Values estimated by a neural network for known or invented materials (not first-principles results)

Calculations on GdZr3N4 (space group Pm-3m, cubic) with ML-r2SCAN yield an enthalpy of formation of -1.9 eV per atom.
Calculations on melt-quenched amorphous Se56P28Sb8Te8 with ML-r2SCAN+rVV10 (remark: a learned potential made the glass) yield a density of 4.2 g/cm3.
Calculations on Fm-3m SnTe(110) deposited on P63/mmc Hf(0001) with ML-r2SCAN+rVV10 (remark: this method failed a lab check) yield a W_sep of 2.4 J m-2.
With ML-r2SCAN with HSE06 band edges, we obtain for Co_Cu in AgCuCdSiSe4 (space group I-4, tetragonal) (remark: further charges may be stable) a charge-state transition level (+1/0) referenced to the VBM of 1.0 eV.
Calculations on a SiGe (Ge fraction 0.28125)/Si0.875Ge0.03125Sn0.09375 heterostructure, (001) orientation, at the in-plane lattice constant of Ge with ML-HSE06 with spin–orbit coupling (remark: this method failed a lab check) yield a hole barrier from Si0.71875Ge0.28125 into Si0.875Ge0.03125Sn0.09375 of 0.0 eV.
With an ML model of a dielectric-dependent hybrid with spin–orbit coupling, we obtain for a CaTi0.75Ge0.25O3/YGa0.5In0.5O3 heterostructure, (001) orientation, at the in-plane lattice constant of NdGaO3 (remark: this method failed a lab check) a hole barrier from CaTi0.75Ge0.25O3 into YGa0.5In0.5O3 of 0.0 eV.
With ML-DD-RSH-CAM, we obtain for N_In in luzonite-type InGa3N4 (remark: further charges may be stable) a charge-state transition level (0/-1) referenced to the VBM of 2.5 eV.
With ML-r2SCAN, we obtain for a Nb3Au2/SiGe(100) stack an interfacial energy per unit area (γ_int) of 0.4 J m-2.
With ML-r2SCAN+U and HSE06, we obtain for YCrTeO6 (space group P-31c, trigonal) an ε(0) of 12.
Calculations on Mn15CoO16 (space group Cmmm, orthorhombic) with ML-r2SCAN+U yield a rigidity modulus of 66 GPa.
With ML-r2SCAN, we obtain for ZnSc2Mo3N6(01-12) (space group P3m1, trigonal) a WF of 3.6 eV.
With ML-r2SCAN, we obtain for MgCrPd2(103) (space group P4/mmm, tetragonal) an E_surf of 1.5 J m-2.